Output of a DFT surrogate for real and hypothetical materials:

ML-r²SCAN+rVV10 run on non-crystalline Al-Y-O-N (cation ratio Al:Y = 78:22, N/(N+O) = 0.21) (remark: a learned potential made the glass) finished: Young's modulus = 148 GPa
ML-r²SCAN+rVV10 run on non-crystalline In₀.₄₉Si₀.₂₆W₀.₂₅Ox (remark: a learned potential made the glass) finished: Young's modulus = 71 GPa
ML-r2SCAN meta-GGA run on a-Ta–Hf–B (56 at.% Ta, 26 at.% Hf and 18 at.% B) (remark: a learned potential made the glass; the modulus is about 15% above a fully relaxed glass's) finished: Young's modulus = 148 GPa
ML-r²SCAN+rVV10 run on non-crystalline WTaOx (W:Ta = 80:20) (remark: a learned potential made the glass) finished: Young's modulus = 44.1 GPa
ML-r²SCAN+rVV10 run on non-crystalline WHfOx (W:Hf = 80:20) (remark: a learned potential made the glass) finished: Young's modulus = 43.2 GPa
ML-r²SCAN+rVV10 run on non-crystalline TaTiLaOx (Ta:Ti:La = 76:17:7) (remark: a learned potential made the glass) finished: Young's modulus = 93 GPa
ML-r²SCAN+rVV10 run on non-crystalline Si₀.₅₃B₀.₂₅Zr₀.₂₂Ox (remark: a learned potential made the glass) finished: Young's modulus = 59 GPa
ML-r²SCAN+rVV10 run on non-crystalline B₀.₃₈Ge₀.₃Si₀.₂₃P₀.₀₉Ox (remark: a learned potential made the glass) finished: Young's modulus = 42.6 GPa
ML-r²SCAN+rVV10 run on amorphous C72H28 at 2.129 g/cm³ (remark: a learned potential made the glass) finished: Young's modulus = 218 GPa
ML-r²SCAN+rVV10 run on amorphous Ta50Te13S31Se6 (remark: a learned potential made the glass) finished: Young's modulus = 85 GPa
ML-r²SCAN+rVV10 run on non-crystalline Si-Nb-O-N (cation ratio Si:Nb = 81:19, N/(N+O) = 0.74) (remark: a learned potential made the glass) finished: Young's modulus = 183 GPa
ML-r2SCAN meta-GGA run on amorphous Fe70Si17B6Ta7 (remark: a learned potential made the glass; the modulus is about 15% above a fully relaxed glass's) finished: Young's modulus = 161 GPa
ML-r²SCAN+rVV10 run on non-crystalline W–B–N (31 at.% W, 30 at.% B and 39 at.% N, 2.064 g/cc) (remark: a learned potential made the glass) finished: Young's modulus = 207 GPa
ML-r²SCAN+rVV10 run on non-crystalline B–Se (29 at.% B and 71 at.% Se) (remark: a learned potential made the glass) finished: Young's modulus = 16.6 GPa
ML-r2SCAN meta-GGA run on non-crystalline Ta–Sr–B (21 at.% Ta, 9 at.% Sr and 70 at.% B) (remark: a learned potential made the glass; the modulus is about 15% above a fully relaxed glass's) finished: Young's modulus = 181 GPa
ML-r²SCAN+rVV10 run on amorphous Zn40Si38Al17Ga5 oxide (remark: a learned potential made the glass) finished: Young's modulus = 84 GPa
ML-r²SCAN+rVV10 run on non-crystalline Zn–Si–Se (19 at.% Zn, 15 at.% Si and 66 at.% Se) (remark: a learned potential made the glass) finished: Young's modulus = 19.5 GPa
ML-r²SCAN+rVV10 run on amorphous Al38Zr30Hf20Si12 oxide (remark: a learned potential made the glass) finished: Young's modulus = 134 GPa
ML-r²SCAN+rVV10 run on amorphous Co52Zr37P11 oxide (remark: a learned potential made the glass) finished: Young's modulus = 103 GPa
ML-r²SCAN+rVV10 run on non-crystalline Zr₀.₆₁Ti₀.₂₁B₀.₁₈Ox (remark: a learned potential made the glass) finished: Young's modulus = 124 GPa
ML-r²SCAN+rVV10 run on non-crystalline Zn₀.₄₁Y₀.₃₅W₀.₁₈Ge₀.₀₆Ox (remark: a learned potential made the glass) finished: Young's modulus = 87 GPa
ML-r²SCAN+rVV10 run on amorphous Ge59Cu27Mg14 oxide (remark: a learned potential made the glass) finished: Young's modulus = 71 GPa
ML-r²SCAN+rVV10 run on non-crystalline Zn₀.₇₃Zr₀.₁₉In₀.₀₈Ox (remark: a learned potential made the glass) finished: Young's modulus = 100 GPa
ML-r2SCAN meta-GGA run on amorphous Si37Zr63 (remark: a learned potential made the glass; the modulus is about 15% above a fully relaxed glass's) finished: Young's modulus = 133 GPa
ML-r²SCAN+rVV10 run on amorphous Ga33Ge5S62 (remark: a learned potential made the glass) finished: Young's modulus = 36.0 GPa
ML-r²SCAN+rVV10 run on non-crystalline Ge–P–Se–O (26 at.% Ge, 19 at.% P, 17 at.% Se and 38 at.% O) (remark: a learned potential made the glass) finished: Young's modulus = 35.6 GPa
ML-r²SCAN+rVV10 run on amorphous Sb23Si29Ga21Se27 (remark: a learned potential made the glass) finished: Young's modulus = 51.4 GPa
ML-r2SCAN meta-GGA run on a-Mo–W–Fe (53 at.% Mo, 31 at.% W and 16 at.% Fe) (remark: a learned potential made the glass; the modulus is about 15% above a fully relaxed glass's) finished: Young's modulus = 180 GPa
ML-r²SCAN+rVV10 run on non-crystalline As–Te–Se (43 at.% As, 39 at.% Te and 18 at.% Se) (remark: a learned potential made the glass) finished: Young's modulus = 18.3 GPa
ML-r²SCAN+rVV10 run on amorphous Si38S37Te25 (remark: a learned potential made the glass) finished: Young's modulus = 16.5 GPa
ML-r²SCAN+rVV10 run on amorphous S92Ta8 oxide (remark: a learned potential made the glass) finished: Young's modulus = 44.7 GPa
ML-r²SCAN+rVV10 run on non-crystalline tin zinc oxide (Sn₀.₇₃Zn₀.₂₇O₁.₇₃) (remark: a learned potential made the glass) finished: Young's modulus = 122 GPa